Rough figures, taken from calculations and perturbed at random

| Crystal | Symmetry | System | Method | Result |
|---|---|---|---|---|
| α-quartz SiO2 | P3221 | 1NN complex of N at a site normally held by O with the S-on-O substitution | approximate HSE06 | energy released by the reaction N_O(0) + S_O(+1) → N_O–S_O(+1) 1.87 eV |
| quartz-type GeO2 | - | nearest-neighbor pair of a H atom at an interstitial site and a H interstitial | approximate HSE06 | binding energy of the pair in charge state +2 -0.73 eV |
| ZB InP | - | complex of substitutional Be on the In sublattice and P replacing an In atom | approximate HSE06 | reaction energy gain for Be_In(-1) + P_In(+1) → Be_In–P_In(0) -0.04 eV |
| HfZrO4 | Pc | nearest-neighbor pair of a H atom at an interstitial site and a La_Hf substitution, an ordered alloy | approximate HSE06 | binding energy in the neutral charge state 4.84 eV |